| compound | symmetry | system | method | remark | result |
|---|---|---|---|---|---|
| cubic WIn3Sc2LiNa2N8 | Pn-3m | - | ML-DFT-r2SCAN | - | ε_∞ (r2SCAN) 7.30 |
| Ag4CdCr2TiO8 | C2/m | - | ML-DFT-r2SCAN | - | estimated bandgap energy 1.29 eV |
| Tb2Dy2NbGa15 | F222 | - | ML-DFT-r2SCAN | - | formation energy from the elements -0.50 eV atom⁻¹ |
| rhombohedral KPrO2(10-14)/cubic Cu3NbS4(110) interface | - | - | ML-r2SCAN+rVV10 | this method failed a lab check | W_sep 0.85 J m⁻² |
| Nb | - | single selenium impurity atom | ML-DFT-r2SCAN | - | dissolution energy from the elemental solute -0.81 eV |
| Al0.625Ga0.375As0.0625Sb0.9375/In0.0625Al0.4375Ga0.5As0.25Sb0.75 interface, pseudomorphic on GaSb(001) | - | - | ML-HSE06 + spin-orbit coupling | this method failed a lab check | barrier height for electrons going from Al0.625Ga0.375As0.0625Sb0.9375 to In0.0625Al0.4375Ga0.5As0.25Sb0.75 -0.32 eV |
| non-crystalline Ge–Mg–Al–La–O (19.1 at.% Ge, 9.9 at.% Mg, 5 at.% Al, 4.2 at.% La and 61.8 at.% O) | - | - | ML-DFT-HSE06 | a learned potential made the glass | estimated band gap including tail states 4.84 eV |
| non-crystalline SnTeSe (atomic ratio Sn:Te:Se = 30:16:54) | - | - | ML-DFT-r2SCAN | a learned potential made the glass | static dielectric constant 20.3 |